# ML estimates (not calculations)

When tetragonal Mg9InGa2 (space group P4/mmm) is calculated with ML-r2SCAN, the estimated E_gap is 0.00 eV.